However they are worded, all statements below give machine-learned estimates of the named method's results, not calculations or measurements. Some random noise has been added.

Note on a single Sb atom replacing Ge at the boundary between Ge(111) and a film of Sn (remark: an idealized interface): segregation energy per dopant atom with ML-r2SCAN is about -1.2 eV.
Method: ML-r2SCAN; property: dopant segregation energy; structure: an extra Mo atom between lattice sites at the interface of a-Ta₀.₉Nb₀.₁O₂.₅ on Si(100) (remark: an idealized interface; a learned potential made the glass); value: -0.3 eV.
Q: What is the ML-r2SCAN segregation energy (final minus initial energy as the dopant leaves the semiconductor interior for the best interface site) for Bi occupying one Si site at the junction of HfH₂ (relaxed from COD 2310961) and Si(100) (remark: an idealized interface)? A: -0.91 eV.
Note on a substitutional P atom at the boundary between Si(100) and a film of a-Sc₀.₉Al₀.₁O₁.₅ (remark: an idealized interface; a learned potential made the glass): interfacial dopant segregation energy with ML-r2SCAN is -0.9 eV.
Property: segregation energy (negative when the best interface site is more stable than a site inside the semiconductor); system: substitutional Bi on the Si site at an interface site in the Rh₂Ge (Co2Si type)/Si(100) stack (remark: an idealized interface); ML-r2SCAN value: about -1.1 eV.
Result for Bi on the Si sublattice at the plane of contact between Ta₂Co and Si(111) (remark: an idealized interface), ML-r2SCAN level, segregation energy (final minus initial energy as the dopant leaves the semiconductor interior for the best interface site): about -0.85 eV.
Note on an interface between TaB₂ and Si(100) containing Pd at an interstitial site (remark: an idealized interface): segregation energy per atom (most stable interface position minus a position inside the semiconductor) with ML-r2SCAN is -1.57 eV.
The predicted dopant segregation energy for a single Ru interstitial at the Si(100) face beneath a layer of a-Si₀.₇Ge₀.₃O₂ (remark: an idealized interface; a learned potential made the glass), using ML-r2SCAN, is about -0.55 eV.
Checked the ML-r2SCAN segregation energy per atom (most stable interface position minus a position inside the semiconductor) for interstitial Ti where Gd₃Si₅ meets Ge(110) (remark: an idealized interface) and got -2.6 eV.
The ML-r2SCAN number for the dopant segregation energy (positive if the dopant prefers the semiconductor interior to every interface site) of a single Mg atom replacing Si at the buried interface of Ta₂Ni (relaxed from COD 1524530)-covered Si(111) (remark: an idealized interface) is -3.46 eV.
Note that the ML-r2SCAN solute segregation energy (energy with the dopant at its preferred interface site less that with it in the semiconductor) for an interface between a-Zr₀.₆Tm₀.₄O₁.₅₄N₀.₁₇ and Si(100) containing a single As atom replacing Si (remark: an idealized interface; a learned potential made the glass) is -1.0 eV.
Property: interface segregation energy; system: an interstitial S atom sitting between the Yb (fcc) film and the Si(110) surface (remark: an idealized interface); ML-r2SCAN value: -4.95 eV.
We report the ML-r2SCAN interface segregation energy for the alpha-FeSi₂ (tetragonal)/SiGe(100) heterointerface hosting an extra Pd atom between lattice sites (remark: an idealized interface) as -2.0 eV.
